Estimates for ideal, clean interfaces

a scandium digermanide (021) (Cmcm)/chromium tetraboride (100) (Pnnm) stack was studied in ML-r²SCAN+rVV10, where its ideal work of separation equals 3.58 J m-2.

a film of niobium(110) on zirconium monosilicide (111) was studied in ML-r²SCAN+rVV10 (remark: this method has passed no lab check, and failed one on pairs that react), where its ideal work of separation equals 3.81 J m-2.

Within ML-r²SCAN+rVV10, a gold(100) (Fm-3m)/pentatitanium trisilicide (10-10) (P63/mcm) stack is found to have an ideal work of separation of 3.85 J m-2.

Within ML-r²SCAN+rVV10, Pmmn Ag3Sn(100) on Fm-3m CaF2(110) (remark: this method failed a lab check: work of separation) is found to have an ideal work of separation of 0.46 J m-2.

I4/mmm In(101) on P63/mmc LaSeF(0001) was studied in ML-r²SCAN+rVV10 (remark: this method failed a lab check: work of separation), where its ideal work of separation equals 0.55 J m-2.

Within ML-r²SCAN+rVV10, a ScPd3(100) (Pm-3m)/hafnium nitride (100) (Fm-3m) stack is found to have an ideal work of separation of 3.08 J m-2.

a film of titanium aluminide (101) on titanium nitride (110) was studied in ML-r²SCAN+rVV10 (remark: this method has passed no lab check, and failed one on pairs that react), where its ideal work of separation equals 3.48 J m-2.

a magnesium(0001) (P63/mmc)/terbium arsenide (100) (Fm-3m) stack was studied in ML-r²SCAN+rVV10, where its ideal work of separation equals 1.1 J m-2.

a SrBi2O4(100) (C2/m)/barium hexafluorostannate (01-12) (R-3) stack was studied in ML-r²SCAN+rVV10, where its ideal work of separation equals 0.27 J m-2.

Within ML-r²SCAN+rVV10, a SrCaSn(100) (Pnma)/calcium chromate (110) (I41/amd) stack is found to have an ideal work of separation of 1.53 J m-2.

a dinickel silicide (001) (Pnma)/potassium(100) (Im-3m) stack was studied in ML-r²SCAN+rVV10, where its ideal work of separation equals 1.42 J m-2.

P42/mnm Ti2N(111) on P-3m1 SrMg2Sb2(10-11) was studied in ML-r²SCAN+rVV10 (remark: this method failed a lab check: work of separation), where its ideal work of separation equals 1.45 J m-2.

Within ML-r²SCAN+rVV10, an indium(101) (I4/mmm)/ruthenium diarsenide (010) (Pnnm) stack (remark: this method failed a lab check: work of separation) is found to have an ideal work of separation of 1.36 J m-2.

a cobalt monosilicide (111) (P213)/cadmium bromide (0001) (P63mc) [4H polytype] stack was studied in ML-r²SCAN+rVV10 (remark: this method failed a lab check: work of separation), where its ideal work of separation equals 0.63 J m-2.

a PtTe(0001) (R-3m)/dititanium oxide (0001) (P-3m1) stack was studied in ML-r²SCAN+rVV10, where its ideal work of separation equals 2.56 J m-2.

Within ML-r²SCAN+rVV10, a TaIr3(111) (Pm-3m)/rubidium fluoride (100) (Fm-3m) stack (remark: this method failed a lab check: work of separation) is found to have an ideal work of separation of 0.55 J m-2.

Within ML-r²SCAN+rVV10, a NbIr(100) (P4/mmm)/Ba3Nb2O8(01-12) (R-3m) stack (remark: this method failed a lab check: work of separation) is found to have an ideal work of separation of 1.39 J m-2.

Within ML-r²SCAN+rVV10, Ni(001) on B-ended ZrB2(0001) (aluminium diboride structure) (remark: this method has passed no lab check, and failed one on pairs that react) is found to have an ideal work of separation of 5.54 J m-2.

a Ta3Al2C(100) (P4132)/cadmium uranate (010) (Cmmm) stack was studied in ML-r²SCAN+rVV10 (remark: this method failed a lab check: work of separation), where its ideal work of separation equals 2.71 J m-2.

Within ML-r²SCAN+rVV10, a molybdenum monocarbide (10-10) (P-6m2)/lithium bromide (100) (Fm-3m) stack (remark: this method failed a lab check: work of separation) is found to have an ideal work of separation of 0.33 J m-2.

Within ML-r²SCAN+rVV10, a CuAu(101) (P4/mmm)/yttrium dihydride (111) (Fm-3m) stack is found to have an ideal work of separation of 2.07 J m-2.

Within ML-r²SCAN+rVV10, a thulium(10-10) (P63/mmc)/titanium aluminide (110) (P4/mmm) stack is found to have an ideal work of separation of 2.53 J m-2.

Within ML-r²SCAN+rVV10, Cmcm YGe(111) on P-3m1 PtTe2(0001) is found to have an ideal work of separation of 0.99 J m-2.

Within ML-r²SCAN+rVV10, a niobium diboride (11-20) (P6/mmm)/Ru5Si3(010) (Pbam) stack is found to have an ideal work of separation of 4.23 J m-2.